Estimates, from a fitted model

# ML-estimated band gap [electron-volts]; ML-estimated elastic modulus [GPa]; ML-estimated formation enthalpy [eV/atom]; ML-estimated bulk modulus [gigapascals]; ML-estimated hardness [GPa]
Ni0.1Co0.9Cr2O4: 2.77, 196, -2.12, 200, 11.7
GaBi0.09Sb0.91: 0.47, 77, -0.19, 57, 3.87
LiSmGd6GeS13: 2.55, 82, -2.02, 74, 3.70
CsLuZnSe3: 2.56, 41.6, -1.59, 27, 1.81
NaCe(PS3)2: 2.37, 41.0, -1.16, 33, 2.25
BaFe2Sb2: 0.15, 79, -0.44, 56, 2.64
AgHg0.08Bi0.92P2S6: 1.69, 42.6, -0.31, 32, 1.53
BiGdO8P2: 5.05, 117, -2.69, 100, 5.6
SrAl4Bi2S10: 2.03, 53, -1.14, 37, 2.34
Cs2Co2Sb2O7: 2.56, 56, -1.64, 46, 4.55
Ca2CuO2F2: 2.21, 136, -2.96, 100, 5.8
GaSbS4: 2.53, 32.8, -0.47, 21, 1.95
Cu2InTe3: 0.69, 49.3, -0.27, 47, 1.62
CsRhSe4: 1.28, 28.9, -0.66, 21, 1.60
Cs2AgBiBr5.9I0.1: 2.16, 23.0, -1.25, 24, 0.73
Rb1.2K0.8SnBr3Cl3: 3.02, 15.3, -1.54, 12, 0.61